Machine-learning estimates, not calculations

1. hexagonal WSe₂(0001)/orthorhombic AlGaN₂(100) [wurtzite (11-20)] stack: ML-estimated r²SCAN+rVV10 work of interfacial separation 0.4 J/m^2
2. CoAl(110)/W₅Si₃(101) stack: ML-estimated r²SCAN+rVV10 (remark: this method has passed no lab check, and failed one on pairs that react) work of separation (WoS) 4 J/m^2
3. hexagonal Mg(0001)/rhombohedral Bi(01-12) stack: ML-estimated r²SCAN+rVV10 work of interfacial separation 1.1 J/m^2
4. Ba(110) on Ga2O3(11−20) (corundum structure): ML-estimated r²SCAN+rVV10 (remark: this method failed a lab check: a work of adhesion's change between two substrates) work of separation (WoS) 2.1 J/m^2